# ML estimates for possibly hypothetical materials (not calculations)

compound & space group & system & method & remark & result \\
\hline
Ca4 Co7 Ge1 & P$\bar{3}$m1, trigonal & - & ML-r²SCAN & - & predicted band gap 0.00 eV \\
zinc gallium oxide (ZnGa$_{2}$O$_{4}$) & Imma, orthorhombic & aluminum incorporated on the zinc sublattice, in the growth environment that most promotes this defect & ML-r²SCAN with HSE06 band edges & further charges may be stable & formation energy for E$_{F}$ in the middle of the band gap -1.26 eV \\
H$_{8}$C$_{7}$N$_{3}$O$_{2}$ & C2/m, monoclinic & - & ML-r²SCAN+rVV10 and HSE06 & - & ε$_{s}$ 4.07 \\
NbO_x-inserted amorphous SiO$_{2}$/HfO$_{2}$ & - & - & ML-r²SCAN & a learned potential made the glass; this method failed a lab check; the HfO2 is largely crystalline & threshold voltage shift -0.238 V \\